# Surrogate-model predictions

| compound | space group | system | theory | remark | result |
|---|---|---|---|---|---|
| monoclinic Mg3Zn3Cd4Hg2Sb12 | P21, monoclinic | - | ML-HSE06 | - | predicted band-gap energy 0.76 eV |
| Al(Be) alloy at 650 K | - | - | ML-r²SCAN | - | grain-boundary segregation free energy ΔG_seg -0.37 eV |
| Pm-3m CuAu3(100) on P4/nmm BiOBr(001) | - | - | ML-r2SCAN+rVV10 with HSE06 band edges | this method failed a lab check | Ec − EF at the interface -0.45 eV |
| monoclinic CaV4O11 | C2/m, monoclinic | (1 0 0) surface plane | ML-r²SCAN | - | γ_surf 0.31 J m⁻² |
| FrK2Ga9 | I-4m2 | - | ML-r²SCAN | - | predicted band-gap energy 0.36 eV |
| hexagonal Ba6GaN5 | P63/mcm, hexagonal | - | ML-r²SCAN | - | r2SCAN electronic dielectric constant 6.67 |
| rhombohedral YScBe7 | R-3m, rhombohedral | - | ML-r²SCAN | - | modulus of rigidity (G) 89 GPa |
| interface of SrSnO3 with K0.5Na0.5SbO3, coherently strained to (001)-oriented GdScO3 | - | - | an ML model of a dielectric-dependent hybrid+SOC | this method failed a lab check | valence band offset of SrSnO3 with respect to K0.5Na0.5SbO3 -0.10 eV |
| orthorhombic AgMnAuO4 | Imma, orthorhombic | - | ML-r2SCAN+U | - | bulk modulus 131 GPa |
| Ge4SeS3 | P-1 | Si on S's site | an ML model of the study of a defect (r2SCAN+rVV10, against HSE06's band edges) | further charges may be stable | mid-gap defect formation energy in the most favourable chemical-potential limit 2.50 eV |
| C14H13PS | P21 | (11-1) surface, from the bulk band edges | ML-HSE06 | - | IP 5.77 eV |
| tetragonal Be3Ca12SnTe16 | I-4m2, tetragonal | - | ML-HSEsol | - | predicted band-gap energy 1.29 eV |
| monoclinic C40H26Cd2O8 | C2/c, monoclinic | (1 0 0) surface plane, from the bulk band edges | ML-HSE06 | - | IP 5.77 eV |
| AlLa on amorphous ZrO2 | - | - | ML-r²SCAN | a learned potential made the glass; this method failed a lab check | eWF 3.57 eV |
| Fe6Ni16P7 | Fm-3m | (110) surface | ML-RPBE | - | RPBE ΔE_ads(*O) -0.40 eV |
| monoclinic CaLa2YTa5O18 | C2/c, monoclinic | - | ML-r²SCAN | - | static relative permittivity 21.3 |
| rhombohedral Cs8P2S | R-3m, rhombohedral | (10-14) surface plane | ML-r2SCAN+rVV10 | - | γ_surf 0.24 J m⁻² |
| a-HfO2–TiO2–SiO2 (64 mol% HfO2, 30 mol% TiO2, 6 mol% SiO2) | - | - | ML-r²SCAN | a learned potential made the glass | dielectric constant κ (static) 20.1 |
| monoclinic Ir4Si5 | P21/m, monoclinic | (1 0 0) surface plane | ML-r2SCAN+rVV10 | - | E_vac − EF 4.79 eV |
| monoclinic Ba2PaSb3 | C2/m, monoclinic | - | ML-r²SCAN | - | modulus of rigidity (G) 23.1 GPa |
| monoclinic LiLa(GeN2)2 | P21/m, monoclinic | - | ML-G0W0 with spin-orbit coupling | - | predicted band-gap energy 3.80 eV |
| cubic Sn3Sb4 | Fd-3m, cubic | nitrogen at the antimony position | ML-HSE06 | further charges may be stable | charge-state transition level (1+/0) referenced to the VBM 0.01 eV |
| Ba2YTaO6 | I4/m | (101) surface | ML-r²SCAN | - | IP 3.39 eV |
| tetragonal CaHfV2O8 | I-4, tetragonal | - | ML-r²SCAN | - | predicted band-gap energy 2.85 eV |
| hexagonal SrCo2Al9 | P6/mmm, hexagonal | (11-22) surface plane | ML-LDA | - | E_vac − EF 4.24 eV |
| interface of CdSe with HgMgSe (43.75% Hg), coherently strained to (001)-oriented Hg0.625Cd0.375S | - | - | ML-HSE06+SOC | this method failed a lab check | valence band offset of CdSe with respect to Hg0.4375Mg0.5625Se 0.15 eV |
| In0.5625Ga0.4375As0.1875Sb0.8125/InAs on InAs(001) | - | - | ML-HSE06+SOC | this method failed a lab check | conduction band offset of InAs with respect to In0.5625Ga0.4375As0.1875Sb0.8125 -0.58 eV |
| MgInF3 | Pm-3m | - | ML-r²SCAN | without LO-TO splitting | maximum zone-center phonon frequency (no LO-TO splitting) 399 cm^-1 |
| TiNi6Ag | P4/mmm | - | ML-r²SCAN | - | electron-phonon resistivity at 300 K 13.5 uOhm cm |
| AgPS2 | R-3 | - | ML-r2SCAN+rVV10 | - | average lattice thermal conductivity κL at 300 K without isotope scattering (Boltzmann transport equation, r2SCAN) 0.80 W/m-K |
| Fm-3m PtIn2(110) on P4/nmm LaOCl(001) | - | - | ML-r2SCAN+rVV10 with HSE06 band edges | this method failed a lab check | Ec − EF at the interface 1.73 eV |
| amorphous Si53Sc29S18 | - | - | ML-r2SCAN+rVV10 | a learned potential made the glass | Young's modulus E 88 GPa |